Machine-learning estimates, not calculations

β-W (100) on antiperovskite Ti₃InN (100) by ML-predicted r2SCAN+rVV10 => work of separation 4.78 J/m²
tetragonal Ba₃In₂O₆ (001) on tetragonal AuI (001) by ML-predicted r2SCAN+rVV10 => work of separation 0.35 J/m²
Cmcm YSi(001) on P-3m1 HfS2(0001) by ML-predicted r2SCAN+rVV10 (remark: this method failed a lab check: work of separation) => work of separation 0.93 J/m²
Fm-3m Pb(111) on Fd-3m Pd13Te3(100) by ML-predicted r2SCAN+rVV10 => work of separation 2.31 J/m²
cubic LaPd₃ (111) on rocksaline MgMoN₂ (101̄0) by ML-predicted r2SCAN+rVV10 (remark: this method failed a lab check: work of separation) => work of separation 1.87 J/m²
D0a TaNi₃ (001) on MAX-phase Ti₂GaN (0001) by ML-predicted r2SCAN+rVV10 => work of separation 5.28 J/m²
P63/mmc Cd(0001) on Pm-3m Ba3SnO(111) by ML-predicted r2SCAN+rVV10 => work of separation 1.33 J/m²
hcp Er (0001) on cubic RuAl (100) by ML-predicted r2SCAN+rVV10 => work of separation 5.04 J/m²